Machine-learning estimates, not calculations

- wurtzite ZnO (P63mc), Sc on Zn's site next to interstitial Fe: ML-HSE06 binding energy when E_F lies at mid-gap -0.51 eV
- bixbyite In2O3, complex of the O vacancy and one C atom in place of a host In atom at nearest-neighbour separation: ML-HSE06 E_B (neutral) 1.24 eV
- alpha-Al2O3, nearest-neighbor pair of a sodium atom at an interstitial site and beryllium replacing an aluminum atom: estimated HSE06 binding energy (Fermi level at mid-gap) 1.01 eV
- cubic ZnSe, In_Zn-K_i pair: estimated HSE06 binding energy (positive if they attract) (Fermi level at the conduction band's bottom) -0.2 eV
- diamond-cubic Ge (Fd-3m), extra, interstitial F atom beside a C interstitial: estimated HSE06 binding energy of the neutral pair 1.43 eV
- monoclinic ZrO2 (P21/c), first-neighbour pair formed by Ni at an interstitial site and an extra C atom between lattice sites: surrogate HSE06 stabilization energy of the pair in C_i(-2) + Ni_i(0) → C_i–Ni_i(-2) 0.95 eV
- hafnon, HfSiO4, Cd on Si's site next to W on Si's site: ML-HSE06 neutral-state association energy 6.14 eV
- SiGe, ordered as zinc blende (the real alloy is random), nearest-neighbor pair of a Ru_Ge substitution and O in place of one Si atom: surrogate HSE06 pair binding energy at total charge +2 1.28 eV
- bulk 2H-WSe2, C_Se-Sn_W pair: ML-predicted HSE06 binding energy (positive if they attract) (C_Se(-1) + Sn_W(-1) → C_Se–Sn_W(-2)) 0.15 eV
- diamond cubic Si (Fd-3m), P on Si's site next to interstitial H: estimated HSE06 energy released by the reaction P_Si(+1) + H_i(-1) → P_Si–H_i(0) 0.95 eV
- periclase (MgO), nearest-neighbor pair of substitutional F on the O sublattice and a Be_Mg substitution: ML-predicted HSE06 binding energy (positive if they attract) (Fermi level at the valence band's top) 0.07 eV
- InGaZnO4 (P2/m), substitutional W on the In site paired with Sc occupying one Ga site at nearest-neighbour distance, an ordered alloy: ML-HSE06 binding energy (positive if they attract) (Fermi level at mid-gap) 0.09 eV